However they are worded, all statements below give machine-learned estimates of the named method's results, not calculations or measurements. Some random noise has been added.

Method: surrogate HSE06; property: association energy (energy released on pairing) for neutral pair from neutral constituents; structure: the Sb_O-Crᵢ complex in cubic Sc₂O₃; value: 2.8 eV.
If surrogate HSE06 is used for the Na-Br pair (Na_i–Br_O) in alpha-alumina, the resulting E_bind for neutral pair from neutral constituents (> 0 is attractive) is about -0.9 eV.
[surrogate HSE06] The association energy for neutral defects (energy cost of separating the pair) for the zirconium interstitial next to the zirconium interstitial (Zr_i–Zr_i) in h-BN (P6_3/mmc) is 2.04 eV.
With the surrogate HSE06 functional, the binding energy E_b for neutral defects (positive = bound) for a sodium–zinc defect pair (Na_C–Zn_i) in cubic diamond (C) works out to 8.1 eV.
Density functional theory with surrogate HSE06 puts the defect-pair binding energy (all species neutral, positive for attraction) for single-layer MoSe$_{2}$ with a single antimony atom replacing Se sitting right next to the Fe_Mo substitutional defect at 1.2 eV.
The surrogate HSE06 number for the complex binding energy for neutral pair from neutral constituents (isolated defects minus complex) of a vacancy of Te next to B on Cd's site in zinc-blende CdTe (F-43m) is 0.40 eV.
Surrogate HSE06 | the O vacancy adjacent to Sn substituting for Ge in rutile germanium dioxide (P4$_2$/mnm) | binding energy E$_b$ (neutral pair from neutral constituents, positive means attraction) | -0.1 eV
For reference, the surrogate HSE06 binding energy (positive if they attract) (between neutral defects) for a defect pair of substitutional Bi on the O site and substitutional Ti on the Zn site in ZnO is 0.8 eV.
The surrogate HSE06 functional places the binding energy of the complex (neutral pair from neutral constituents, positive means attraction) for the Ru_i–H_i center in rutile (TiO2) at 0.3 eV.
Turning to the (N<sub>O</sub>–Li<sub>i</sub>) defect complex in cuprite (Cu<sub>2</sub>O), the surrogate HSE06 pair binding energy for neutral pair from neutral constituents (positive means attraction) amounts to 1.3 eV.
For reference, the surrogate HSE06 binding energy (positive if they attract) (between neutral defects) for the Cl$_\text{i}$–Bi$_\text{N}$ complex in hexagonal BN is about 1.4 eV.
Using surrogate HSE06, we find that the binding energy (positive if they attract) (between neutral defects) for the Pd-Mo pair (Pd<sub>i</sub>–Mo<sub>Hf</sub>) in ferroelectric orthorhombic hafnium(IV) oxide is about 5.23 eV.
The short answer is that the surrogate HSE06 binding energy of the complex for neutral defects (> 0 is attractive) for substitutional Sb on the O site complexed with Pd in an interstitial position in hexagonal La₂O₃ (P3̄m1) is 3.5 eV.
Within surrogate HSE06, the complex binding energy for neutral pair from neutral constituents (> 0 is attractive) for Br replacing O neighboring a Zr-site vacancy in zircon-type ZrSiO4 comes to about 8.4 eV.
Based on surrogate HSE06, the binding energy (neutral pair from neutral constituents, positive if bound) for a defect pair of substitutional platinum on the silicon site and substitutional molybdenum on the silicon site in hafnon (HfSiO4) is estimated at 1.9 eV.
The predicted binding energy for neutral defects (energy released on pairing) for Pt on Mg's site next to interstitial Cr in MgO (Fm-3m), using surrogate HSE06, is 4.7 eV.
Within surrogate HSE06, the pairing energy (neutral pair from neutral constituents, positive = bound) for a Mo–As defect pair (Mo_i–As_O) in bixbyite indium sesquioxide comes to 1.7 eV.
